Estimates from a network trained on simulations for possibly hypothetical materials:

P31c Si3N4(10-10) on Fm-3m CaO(100) by ML-r²SCAN+rVV10 with HSE06 band edges -> valence offset (film less substrate) 0.9 eV
Ce2AlGe6 (C2/m, no. 12) by ML-DFT-PBEsol -> shear modulus 47 GPa
Ti2O3 (C2/m), Ti migration by the vacancy mechanism, charge: 2, path: the easiest by ML-r²SCAN on a learned potential's paths -> migration barrier 1.5 eV
interface between Cu3Au(111) and Sc2O3(110) (bixbyite structure) by ML-r²SCAN+rVV10 with HSE06 band edges -> electron barrier 2.5 eV
Ti7V9N18 (P63/mmc, no. 194) by ML-DFT-r2SCAN -> plasma frequency 1.5 eV
MoO(V2O7) (C2/m, no. 12), O self-interstitial (O_i) by ML-DFT-HSE06 (remark: further charges may be stable) -> transition level above valence band (+1/0) 1.6 eV
KSb4I13 (I4/m) by ML-r²SCAN+rVV10 -> electron effective mass 0.7 m_e
W4Al3B4 (Immm, no. 71) by ML-DFT-r2SCAN -> plasma frequency 4.0 eV
K2ZrReO6 (R-3m, no. 166) by ML-r²SCAN+rVV10, from the Fermi surface -> mean plasma frequency 1.3 eV
Y2CuZn8 (P4/mmm) by ML-DFT-r2SCAN -> estimated band gap 0.0 eV
C36H34N2NiO6 (P-1, no. 2) by ML-DFT-HSE06 -> estimated band gap 3.2 eV
Rh (Fm-3m), dilute Mn solute by ML-DFT-r2SCAN -> heat of solution from its element -0.8 eV
tetragonal ZrSiSe(001) on an orthorhombic TaB(010) substrate by ML-r²SCAN+rVV10 (remark: this method failed a lab check) -> work of separation 2.3 J/m²
ordered GeSe0.5Te0.5 (P21/m, no. 11) by ML-r²SCAN+rVV10 -> electron effective mass 0.23 m_e
Mg5Si (P-3m1, no. 164), (10-10) facet by ML-DFT-r2SCAN -> work function 3.6 eV
ZnInAsSe (Pmn21, no. 31) by ML-DFT-r2SCAN -> hole mass 0.4 m_e